Machine-learning estimates, not calculations

| Formula | Functional | Remark | Result |
|---|---|---|---|
| bcc vanadium (111) deposited on orthorhombic lanthanum gallate (110) | ML-predicted r2SCAN+rVV10 | this method failed a lab check: work of separation | separation work 2.5 J m⁻² |
| R-3m Tl2O(0001) on Cmcm KCuO2(110) | ML-predicted r2SCAN+rVV10 | - | separation work 0.3 J m⁻² |
| cubic LaCd (100) deposited on bcc potassium (111) | ML-predicted r2SCAN+rVV10 | - | separation work 0.7 J m⁻² |
| Pm-3m LaSn3(110) on Fm-3m Li2Se(110) | ML-predicted r2SCAN+rVV10 | this method failed a lab check: work of separation | separation work 0.6 J m⁻² |
| Fd-3m HfW2(100) on Fd-3m SrPd2(110) | ML-predicted r2SCAN+rVV10 | - | separation work 3.6 J m⁻² |
| orthorhombic BaAg2 (112) deposited on cubic lanthanum monoselenide (100) | ML-predicted r2SCAN+rVV10 | - | separation work 1 J m⁻² |
| Pd(111) on Ti-ended Ti2GaC(0001) (211 MAX structure) | ML-predicted r2SCAN+rVV10 | this method has passed no lab check, and failed one on pairs that react | ideal work of separation (W_sep) 5.5 J m⁻² |
| cerium (001) in contact with tin dioxide (110) | ML-predicted r2SCAN+rVV10 | this method failed a lab check: a work of adhesion's change between two substrates | ideal work of separation (W_sep) 3.3 J m⁻² |
| Pnma GeS(001) on I41/amd In2S3(001) | ML-predicted r2SCAN+rVV10 | - | separation work 0.2 J m⁻² |
| Fm-3m YH2(111) on Im-3m Mo(100) | ML-predicted r2SCAN+rVV10 | - | separation work 2.9 J m⁻² |
| cubic calcium (110) deposited on cubic TmMg (100) | ML-predicted r2SCAN+rVV10 | - | separation work 1.6 J m⁻² |
| orthorhombic ruthenium diphosphide (101) deposited on rhombohedral copper aluminum oxide (01-12) | ML-predicted r2SCAN+rVV10 | - | separation work 1 J m⁻² |
| orthorhombic ruthenium diboride (001) deposited on tetragonal Nb4O5 (100) | ML-predicted r2SCAN+rVV10 | - | separation work 5 J m⁻² |
| cubic ScPd3 (111) deposited on hexagonal SrPd5 (0001) | ML-predicted r2SCAN+rVV10 | - | separation work 3.6 J m⁻² |
| P213 RhSi(110) on Cmce CoGe2(201) | ML-predicted r2SCAN+rVV10 | - | separation work 2.6 J m⁻² |
| hexagonal Mo2GaC (10-12) deposited on cubic hafnium nitride (100) | ML-predicted r2SCAN+rVV10 | - | separation work 2.7 J m⁻² |